Estimated by a model fitted to DFT

ML-predicted HSE06 run on α-Al2O3 (R-3c), complex of iron at an aluminum site and an iron atom occupying an aluminum site (remark: shallow levels aren't counted) finished: location of ε(-3/-4) above the valence band edge = 7.97 eV
ML-HSE06 run on m-HfO2, nearest-neighbor pair of a Co atom at an interstitial site and substitutional F on the O sublattice (remark: shallow levels aren't counted) finished: location of ε(+2/+1) above the valence band edge = 3.82 eV
ML-estimated HSE06 run on wurtzite AlN, O on N's site next to Ta on Al's site (remark: shallow levels aren't counted) finished: transition level for -1/-2 relative to the VBM = 5.51 eV
ML-predicted hybrid DFT (HSE06) run on silicon, vanadium at an interstitial site next to Li at an interstitial site (remark: shallow levels aren't counted) finished: ε(+2/+1) − Ev = 0.53 eV